# Surrogate-model predictions for known or invented materials (not first-principles results)

crystal	symmetry	system	method	remark	result
Zr3Se2S4	P-6m2	-	ML-r²SCAN+D4	-	shear modulus of elasticity 21 GPa
a-Si-P-Zn-La-O (cation ratio Si:P:Zn:La = 67:18:10:5)	-	-	ML-r²SCAN with HSE06's shift	a learned potential made the glass; this method failed a lab check	predicted optical band gap (Tauc) 6.6 eV
LuRbF4	Cmcm	-	ML-DFT-r2SCAN	-	predicted bandgap energy 6.4 eV
face-centered cubic V	-	dilute Ru dopant	ML-DFT-r2SCAN	-	solution energy E_sol (elemental solute reference) -1.2 eV